# A fitted model's guesses for known or invented materials (not calculations)

Calculations on monolayer WSe2 on TaC(100) with ML-r2SCAN+rVV10 with HSE06 band edges (remark: this method failed a lab check) yield an electron barrier of 0.33 eV.

With ML-r2SCAN+rVV10 with HSE06 band edges, we obtain for HfS₂ monolayer on an Au(100) electrode (remark: this method failed a lab check) an electron barrier of 0.33 eV.

Calculations on WSSe monolayer (Se side down) on a Ru(0001) electrode with ML-r2SCAN+rVV10 with HSE06 band edges (remark: this method failed a lab check) yield an electron barrier of 0.98 eV.

Calculations on HfS₂ monolayer on a ZrC(100) electrode with ML-r2SCAN+rVV10 with HSE06 band edges (remark: this method failed a lab check) yield an electron barrier of 0.22 eV.